Formula & Symmetry & Method & Hole eff. mass [mₑ] \\
\hline
V$_{9}$O$_{21}$(PO$_{4}$) & C2 & ML-DFT (r2SCAN) & 5 \\
Na$_{2}$BeS$_{2}$ & P6$_{3}$mc & ML-r2SCAN+rVV10 & 1.4 \\
C$_{18}$Li$_{24}$MgF$_{2}$O$_{10}$ & P$\bar{1}$ & ML-r2SCAN+rVV10 & 3 \\
HfFeH$_{2}$I$_{4}$ & C2/c & ML-r2SCAN+U+rVV10 & 5 \\
Ra$_{2}$UO$_{2}$(PO$_{4}$)$_{2}$ & C2/m & ML-DFT (r2SCAN) & 7 \\
Sn2Bi6Te2H6S19 & P-6m2 & ML-r2SCAN+rVV10 & 1.2 \\
C$_{6}$H$_{14}$N$_{2}$O$_{9}$ & C2/c & ML-r2SCAN+rVV10 & 12 \\
K$_{2}$Rb$_{2}$YPPt$_{2}$Se$_{7}$ & Pc & ML-r2SCAN+rVV10 & 2.2 \\
Sr4SnTe5 & I4/mmm & ML-r2SCAN+rVV10 & 0.18 \\
Sr2BN2F & P-1 & ML-r2SCAN+rVV10 & 2.6 \\
NbOI$_{2}$ & C2 & ML-r2SCAN+rVV10 & 2.9 \\
CsMn$_{3}$Tl$_{5}$Cl$_{12}$ & Pnnm & ML-r2SCAN+U+rVV10 & 4 \\